Calculated results with some random noise added

Task: estimate the approximate r2SCAN result for Ge interstitial with charge +4 in ZrO2 (monoclinic).
Answer: diffusion barrier (within the (1 0 0) plane) 2.19 eV

Q: What does approximate HSE06 give for a nearest-neighbor pair of a V_N vacancy and O on the N site in wurtzite AlN?
A: The stabilization energy of the pair in O_N(0) + v_N(-1) → O_N–v_N(-1) is 1.48 eV.

Task: estimate the approximate HSE06 result for interstitial La, q = +3 in monoclinic HfO2 (remark: In r2SCAN a form with the displaced host atom further from the guest, or the host further rearranged, lies up to 0.1 eV below the lowest compact form).
Answer: diffusion barrier (along [1 1 0]) 2.14 eV

Task: estimate the approximate HSE06 result for Al at a site normally held by Si directly beside Al occupying one Si site in sinoite (Si2N2O).
Answer: binding energy (positive if they attract) (Al_Si(0) + Al_Si(0) → Al_Si–Al_Si(0)) 0.38 eV

Q: What does approximate HSE06 give for a P atom occupying a Si site next to a vacant O site in zircon, ZrSiO4?
A: The binding energy of the pair in charge state +3 is -0.72 eV.

Q: What does approximate HSE06 give for Ti substituting for Al in the first coordination shell of the C-on-O substitution in α-Al2O3 (remark: C_O–Ti_Al(-3) has rearranged away from the named sites)?
A: The thermodynamic -2/-3 level above the valence band is 7.98 eV.

Task: estimate the approximate r2SCAN result for interstitial Co diffusion in Si in Fd-3m (diamond-cubic, charge +1, unpaired electrons: 2).
Answer: energy barrier for diffusion (excluding formation) (in all three dimensions) 1.19 eV

Q: What does approximate HSE06 give for Al on the B sublattice immediately neighbouring the N monovacancy in h-BN in P63/mmc?
A: The thermodynamic +1/0 level above the valence band is 2.43 eV.